Within ML-HSE06+D3, SnAl₄Sb₂Te in I4̄2m is found to have a predicted band gap of 1.5 eV.
CoSb₂O₃Cl₂ in Pnma was studied in ML-HSE06, where its predicted band gap equals 3.9 eV.
Ag₂NaCsS₂ in P3̄m1 was studied in ML-DD-r²SCANH with spin-orbit coupling, where its predicted band gap equals 1.8 eV.
Ba2Si2AsP3 in C2 was studied in ML-HSE06, where its predicted band gap equals 1.4 eV.
As₃Ag₃SnS₈ in R3̄m was studied in ML-HSE06, where its predicted band gap equals 0.4 eV.
Within ML-GW (G₀W₀@r²SCAN), Zn₄O₂NF in Pc is found to have a predicted band gap of 2.7 eV.
Within ML-HSE06, C8H10N4NiO6 in P21/c is found to have a predicted band gap of 4.3 eV.
Within ML-DD-RSH-CAM with spin-orbit coupling, Mn₂Ca₃Na₆Ba₂P₂N₁₀ in P3 is found to have a predicted band gap of 2.0 eV.
HgZn₂Mg₂Se₄S in C2/m was studied in ML-DD-RSH-CAM with spin-orbit coupling, where its predicted band gap equals 2.6 eV.
Within ML-HSE06, Fe₄CdMgO₈ in R3m is found to have a predicted band gap of 2.9 eV.
CuSbSe₃ in R3̄ was studied in ML-HSE06, where its predicted band gap equals 0.0 eV.
HgRb₃F₆ in P2₁/c was studied in ML-HSE06, where its predicted band gap equals 1.5 eV.
Ni₂Ba₃O₆ in I4/mmm was studied in ML-HSE06, where its predicted band gap equals 0.0 eV.
Within ML-HSE06, Rh₂Ta₅Cs₈Se₁₆ in P3̄m1 is found to have a predicted band gap of 0.5 eV.
BiTaO₄ (bismuth tantalate) in C2/c was studied in ML-HSE06, where its predicted band gap equals 4.1 eV.
C₁₇H₂₁ClO in P2₁ was studied in ML-HSE06, where its predicted band gap equals 4.6 eV.
Within ML-G0W0 with spin-orbit coupling, In₃LiAs₂Te₂ in P4̄m2 is found to have a predicted band gap of 1.0 eV.
Li3GeBi3Se7 in R3m was studied in ML-HSE06, where its predicted band gap equals 1.2 eV.
Within ML-HSE06, Bi₆VNb₃Mg₉O₂₇ in P2₁/c is found to have a predicted band gap of 2.7 eV.
Within ML-HSE06, MgPr₂O₄ in Pnma (remark: 4f levels left out) is found to have a predicted band gap of 4.8 eV.
Within ML-HSE06, La₂CaC₆ in P2₁/c is found to have a predicted band gap of 1.5 eV.
Within ML-GW (G₀W₀@r²SCAN), In₂SiSb₂PbS₈ in Pmm2 is found to have a predicted band gap of 2.2 eV.
Within ML-HSE06, C3H15Cl3MnNO3P in P21 is found to have a predicted band gap of 5.8 eV.
Ga₂Mg₂Se₅ in P3̄m1 was studied in ML-HSE06, where its predicted band gap equals 1.4 eV.
Within ML-HSE06, Cu₂CsPS₄ in Pmn2₁ is found to have a predicted band gap of 2.8 eV.
Within ML-DD-RSH-CAM with spin-orbit coupling, Mn2V4Se2S4O27 in R-3m is found to have a predicted band gap of 3.7 eV.
Within ML-HSE06, MgTi₂O₅ (magnesium dititanate) in I4̄m2 is found to have a predicted band gap of 3.9 eV.
Cs₄Sb₂PtPb₂Se₈ in P2₁/m was studied in ML-HSE06, where its predicted band gap equals 1.6 eV.
Ta₁₀MgBa₄O₃₀ in Imm2 was studied in ML-HSE06, where its predicted band gap equals 4.2 eV.
Within ML-HSE06, Cd₂Mg₈SeS₉ in P3m1 is found to have a predicted band gap of 2.6 eV.
Li2Al2SiO6 in C222 was studied in ML-HSE06, where its predicted band gap equals 6.5 eV.
ZrO(NO3)2 in Pna21 was studied in ML-HSE06, where its predicted band gap equals 5.0 eV.